- RuB2 on ZnO(10-10): ML-r2SCAN with HSE06 band edges (remark: this method failed a lab check) n-type barrier height -0.21 eV
- trigonal Er2SnS5 (P321), temperature: 300: ML-r2SCAN+rVV10 isotope-pure κ_ph at T = 300 K, averaged over directions (BTE, r2SCAN) 2.38 W m⁻¹ K⁻¹
- orthorhombic LaScO3 (100)/double perovskite Ca3WO6 (001): ML-r2SCAN+rVV10 with HSE06 band edges VBO (film − the substrate) 0.41 eV
- Zr2NbSi2 (P4/mbm), (201) surface: ML-r²SCAN work function Φ 4.15 eV